Estimated by a model fitted to DFT

compound, functional, W_sep [J/m²]
TiTe2(0001)/YAg(111), ML-estimated r2SCAN+rVV10, 1.61